Approximate values from a learned model for real and hypothetical materials (not simulated directly):

Calculations on MgZnO (Mg fraction 0.3125)/InGaN (In fraction 0.125), (0001) orientation, at the in-plane lattice constant of Cd0.0625Zn0.9375O with ML-HSE06 with spin–orbit coupling (remark: this method failed a lab check) yield an electron barrier from the first layer into the second of -0.46 eV.
With ML-DFT-r2SCAN, we obtain for hexagonal Ba6Sr9Ca6Mg4Pb15 (space group P63/mcm) a plasma frequency of 1.19 eV.
Calculations on monoclinic CsScP2S7 (space group C2) with ML-r2SCAN+rVV10 yield a mean electron effective mass of 1.29 electron masses.
With ML-r2SCAN with HSE06 band edges, we obtain for the point defect H_i in monoclinic Rb4ThMo4O16 (space group C2/c) (remark: further charges may be stable) a transition level above valence band (+1/0) of 3.73 eV.
Calculations on amorphous Hf72Si24Al4 oxynitride with 50% N with ML-r2SCAN+rVV10 (remark: a learned potential made the glass) yield a Young's modulus of 160 GPa.
With ML-HSE06+D3, we obtain for triclinic RbCoRhSe3 (space group P-1) a formation energy of -0.69 eV per atom.
Calculations on tetragonal RaNi2SbP (space group I4mm) with ML-DFT-r2SCAN yield a plasma frequency of 4.25 eV.
Calculations on α-NaFeO2-type potassium bismuth disulfide with ML-r2SCAN+rVV10 and PBEsol yield a static dielectric constant of 46.9.
Calculations on crystalline Ta3Be on amorphous Al2O3 with 4.5 O/nm² between them with ML-DFT-r2SCAN (remark: a learned potential made the glass; this method failed a lab check) yield an effective work function of 3.94 eV.
Calculations on the point defect F_O in rhombohedral AgScO2 (space group R-3m) with ML-DFT-HSE06 (remark: further charges may be stable) yield a transition level above valence band (0/-1) of 3.12 eV.
Calculations on triclinic BaSr2Ta2Nb4F36 (space group P1) with ML-DFT-HSE06 yield a predicted band gap of 7.08 eV.
Calculations on a (121)-oriented surface of orthorhombic LuAu4OF11 (space group Pnma) with ML-DFT-r2SCAN yield a surface energy of 0.36 J/m².
With ML-r2SCAN+rVV10 with HSE06 band edges, we obtain for the ZrC(100)–1L TiS3 interface (remark: this method failed a lab check) an electron barrier of 0.17 eV.
Calculations on K in Ag at 600 K with ML-DFT-r2SCAN yield a free energy of segregation to grain boundaries of -0.82 eV.
Calculations on a (001)-oriented surface of tetragonal RuBe3 (space group P4/mmm) with ML-DFT-r2SCAN yield a surface energy of 2.28 J/m².
With ML-r2SCAN+rVV10, we obtain for non-crystalline (HfO2)0.589(MgO)0.3(Al2O3)0.111 (remark: a learned potential made the glass) a Young's modulus of 146 GPa.